# Neural-network predictions for possibly hypothetical materials (not first-principles results)

Q: What does ML-r2SCAN with HSE06's shift give for a-Li–Te–S (11 at.% Li, 56 at.% Te and 33 at.% S) (remark: a learned potential made the glass; this method failed a lab check)?
A: The estimated Tauc gap is 0.7 eV.

Q: What does ML-r2SCAN with HSE06 band edges give for Ta₃B₄ deposited on CdSe(0001) (remark: this method failed a lab check)?
A: The electron barrier is -0.4 eV.

Task: estimate the ML-HSE06 hybrid DFT result for a potassium self-interstitial (Kᵢ) in KAl₂GeAs in P-3m1, no. 164 (remark: further charges may be stable).
Answer: transition level above valence band (0/-1) 0.8 eV

Q: What does ML-HSE06 hybrid DFT give for a copper atom occupying a zirconium lattice site (Cu(Zr)) in ordered Hf₀.₇₅Zr₀.₂₅O₂ in P-1, no. 2 (remark: further charges may be stable)?
A: The transition level above valence band (0/-1) is 0.9 eV.